Task: estimate the ML-HSE06 result for CrVPo$_4$ (Cmcm).
Answer: total magnetic moment per atom 0.157 μ_B/atom

Task: estimate the ML-r2SCAN result for Fe$_6$Co$_{26}$Ag$_{18}$Pt$_9$ (C2/m).
Answer: volume-specific absorption cross-section σ$_{abs}$/V of a small sphere in H₂O (700–1350 nm) 3.89 μm²/μm³

Task: estimate the ML-r2SCAN result for Sr2BiSbSe5 (Cmc21).
Answer: cell volume per atom 29.0 A^3/atom

Task: estimate the ML-r²SCAN+rVV10 with HSE06 band edges result for cubic HfW$_2$(111) on a cubic beryllium sulfide (110) substrate (remark: this method failed a lab check).
Answer: p-type SBH 2.87 eV

Q: What does ML-r2SCAN give for Si$_5$Mg$_4$Zr (P4/mmm)?
A: The shear-wave speed c$_s$ is 3.44 km s⁻¹.

Q: What does ML-r2SCAN give for La$_3$NiCu$_3$ (C2/m)?
A: The width of the hyperbolic region is 0.000 eV.

Q: What does ML-r2SCAN give for Hf$_2$Ir$_3$Sn$_2$ (R3m)?
A: The avg. Im ε$_{inter}$ for λ from 800 to 2500 nm is 10.8.

Task: estimate the ML-r²SCAN shifted to the HSE06 gap result for SrMg3Sn2Ge11N20 (P-1).
Answer: ideal solar cell efficiency for a 0.5 μm thick absorber with direct absorption only 2.5 %